Estimates, from a fitted model

# ML-estimated band-gap energy [electron volts]; ML-estimated Debye temperature [K]; ML-estimated ε_0
KTb2Ag3Te5 1.22, 172, 15.5
AgCuAl3O6 2.67, 547, 9.2
LaHo3ZnAs4O13 3.72, 351, 12.1
K3SbO4 3.66, 298, 7.6
Sn0.95Ge0.05Se 0.85, 191, 38.8
InC0.99Bi0.01 [F-43m] 1.16, 329, 18.2
IN 2.05, 120, 6.3
GaCuTeS 1.81, 273, 11.2
AlSeCl 3.95, 191, 6.6
InScO3 4.06, 510, 13.9
Li2GeSe3 2.17, 228, 8.6
Sr2MnVO6 1.34, 432, 17.3
Rb2PdSi2 1.54, 190, 11.7
Pb2NiTe0.99V0.01O6 2.61, 299, 33.8
Cs4HgI6 [P4nc] 3.29, 84.4, 6.5
Cu4As2Br3 1.71, 189, 10.9
ZnSb2Mo0.95W0.05O7 3.28, 274, 16.4
Tb4SbGaO9 3.87, 381, 15.1
LiTaN2 1.94, 442, 85
K6Zn2WI4O18 3.89, 250, 9.2
Dy0.88Eu0.12NbO4 4.83, 424, 18.3
EuCrCuS3 [Cmcm] 1.30, 288, 16.0
Rb0.96H0.04ScAs2O7 4.97, 376, 9.0
BaIn6Te10 1.19, 157, 14.6